# Learned estimates of DFT results for possibly hypothetical materials (not first-principles results)

compound; symmetry; theory; predicted band gap [eV]
MgAl4; R-3m; ML-r2SCAN; 0.00
SrRhPdPb2; I-4m2; ML-r2SCAN; 0.00